Estimates, from a fitted model

For each compound: ML-estimated lattice constant a [ångströms]; ML-estimated total thermal conductivity [W/m·K]
RbB₁₃ (Fm-3c): 7.25 51
K3GdGe2O7 (P63/mcm): 9.35 1.77
SmErNi₇ (P6₃/mmc): 5.234 16.6
Ti₂GeO₆ (P-31m): 4.527 5.7
DyZrGe (P4/nmm): 4.099 10.5
Hf₅Si₃ (P6₃/mcm): 7.65 15.5
Li₃Ca₀.₄Sr₀.₆MnSi₃ (R-3): 6.44 2.57
EuAl₀.₅Sn₃.₅ (I4/mmm): 5.050 12.7
Nb₃Au₀.₁₅Pt₀.₈₅ (Pm-3n): 5.355 7.9
CaMg₁.₆Ba₀.₄Sb₂ (P-3m1): 4.824 2.55
LaV₂BiO₈ (I4₁/amd): 7.25 2.19
TmFeAs2 (P4/nmm): 3.799 4.64
LiMgBP₂S₁₁ (P6₁): 9.45 1.55
BaMnNa2O8V2 (P-3m1): 5.605 1.92
Ag₆Hg₃As₄S₁₂ (R3): 8.50 0.291
Pb₄In₂S₄I₅ (I4/m): 7.91 0.478